1. NiPdPtZn in I-4m2: ML-DFT (r2SCAN) current spin polarisation P 58 %
2. Y4Rh2PdZn in R-3m: ML-DFT (r2SCAN) reflectance (λ = 650 nm) 50.6 %
3. Y2Hf5Zr2Ta3Ru6 in Cc: ML-DFT (r2SCAN) formation energy with SOC -0.46 eV atom⁻¹
4. NdNiRuZn in F-43m: ML-DFT (r2SCAN) lowest plasmon energy ħω_pl 12.9 eV